Predictions of a model fitted to DFT

Calculations on FrHS (Amm2) with ML-r2SCAN+rVV10 yield an electron band mass of 0.4 m_e. Calculations on CS (R-3m, No. 166) with ML-vdW-DF-cx yield a predicted energy band gap of 0.9 eV. With ML-r2SCAN+rVV10, we obtain for a neutral Sb vacancy in Zr6TiSb2 (P-62m) (Sb-rich) an energy of formation of 4.8 eV. With ML-r²SCAN, we obtain for a neutral Ba vacancy in Ba3Sr2Zr20O45 (I-4) (Ba-rich) an energy of formation of 9.1 eV. Calculations on Mg₂MnCd₂As₂O₂ (I4/mmm, No. 139) with ML-r²SCAN yield an average linear thermal expansion coefficient at 300 K of 18 ×10⁻⁶ K⁻¹. Calculations on Cs₂AgAuBr₆ (cesium silver gold bromide) (I4/mmm, No. 139) with ML-GW (G0W0@r2SCAN) yield a predicted energy band gap of 1.0 eV. With ML-r2SCAN+rVV10, we obtain for monolayer WS2 on Tl(10-10) an unrelaxed W_sep of 0.4 J/m². Calculations on B2 TbZn(110)/zinc-blende AgI(110) with ML-r2SCAN+rVV10 with HSE06 band edges (remark: this method failed a lab check; 4f levels left out) yield a ΦBn of 0.5 eV. With ML-r²SCAN, we obtain for intermetallic KCu₂Au₃(0001) surface (P6/mmm, No. 191) a surface energy γ of 0.9 J/m². Calculations on Cs4Ag2VPS8 (P1) with ML-r2SCAN+rVV10 yield a direction-averaged phonon thermal conductivity of the isotopically pure crystal at 300 K from the Boltzmann transport equation with r2SCAN of 0.32 W m-1 K-1. With ML-r2SCAN, quasi-harmonic to first order, we obtain for SmPtSb₂ (samarium platinum antimonide) (P4/nmm, No. 129) a r2SCAN-calculated average linear thermal expansivity at T = 300 K of 14 ×10⁻⁶ K⁻¹. With ML-r²SCAN, we obtain for AgSbS₂ (R-3m, No. 166) an electronic contribution to the dielectric constant from r2SCAN of 18. With ML-r2SCAN with HSE06 band edges, we obtain for the ScNiSi/Si(110) contact, with segregated Se (remark: this method failed a lab check) a ΦBn of 0.3 eV. Calculations on intermetallic Mn₇Pd (I4/m, No. 87) with ML-r²SCAN yield a heat of formation of -0.1 eV atom⁻¹. Calculations on ordered MnNb₆Si₄.₅Ge₀.₅ (I4cm, No. 108) with ML-r²SCAN yield a predicted energy band gap of 0.0 eV. Calculations on rhodium in nickel at 850 K with ML-r²SCAN yield a Gibbs energy of GB segregation of -0.2 eV. Calculations on the monolayer WSe₂–Sc₂Hf₂O₇ interface with ML-r2SCAN with hybrid band edges (remark: a learned potential made the glass; this method failed a lab check) yield a conduction band offset (barrier for electrons) of 1.8 eV. Calculations on the monolayer MoS₂–Zr₀.₆Al₀.₄O₁.₃₁N₀.₃₃ interface with ML-r2SCAN with hybrid band edges (remark: a learned potential made the glass; this method failed a lab check) yield a conduction band offset (barrier for electrons) of 1.8 eV. Calculations on the (100) surface of NbVO5 (Pc) (from the bulk band edges) with ML-HSE yield an E_vac − E_VBM of 9.5 eV. Calculations on Ba₂SrGeSe₄(001) surface (P2/m, No. 10) (from the bulk band edges) with ML-HSE yield an E_vac − E_VBM of 3.7 eV. With ML-r²SCAN, we obtain for LuFeH₅ (lutetium iron hydride) (Cmcm, No. 63) a heat of formation of -0.4 eV atom⁻¹. Calculations on the a-SiO₂/a-HfO₂ heterostructure with a ternary oxide interlayer of 50 cation% In and 50 cation% Ta with ML-r²SCAN (remark: a learned potential made the glass; this method failed a lab check; the HfO2 is largely crystalline) yield a Vth change of -0.12 V. With ML-LDA, we obtain for intermetallic Hf₅Sn₆Pd₄(30-31) surface (P6/mmm, No. 191) a surface energy γ of 1.5 J/m². Calculations on TiTa₂W₂Zr₄Ge₃(10-15) surface (P-6m2, No. 187) with ML-r²SCAN yield a surface energy γ of 2.2 J/m². Calculations on the (0001) surface of Dy9S8Cl11 (P63/mmc) with ML-r2SCAN+rVV10 (remark: 4f levels left out) yield an E_vac − E_VBM of 6.5 eV. Calculations on the interface of GaAs with HgCdSe (Hg fraction 0.4375), strained to InP (001) with ML-HSE06 with spin–orbit coupling (remark: this method failed a lab check) yield a conduction band offset ΔEc (positive if lower in GaAs) of -0.7 eV. With ML-HSE, we obtain for the (101) facet of InNbO₄ (indium niobium oxide) (C2/c, No. 15) (from the bulk band edges) an E_vac − E_VBM of 8.1 eV. Calculations on hexagonal Hf₂S(0001)/monoclinic La₂Si₂O₇(011) with ML-r2SCAN+rVV10 with HSE06 band edges (remark: this method failed a lab check) yield a ΦBn of 2.3 eV. Calculations on a film of trigonal BaZnO₂(01-12) on monoclinic Ga₂O₃(100) with ML-r2SCAN+rVV10 with HSE06 band edges yield a valence band offset ΔEv (positive if lower in Ga₂O₃) of 1.2 eV. Calculations on the point defect F_Se in ordered SiSe₀.₅S₁.₅ (Cm, No. 8) with ML-HSE (remark: further charges may be stable) yield an ε(0/-) − Ev of 2.5 eV. Calculations on CdSc₂O₄ (cadmium scandium oxide) (Pnma, No. 62) with ML-r²SCAN yield a heat of formation of -3.1 eV atom⁻¹. With ML-HSE, we obtain for Ca₂Mg(CO₃)₃ (C222₁, No. 20) a predicted energy band gap of 7.1 eV.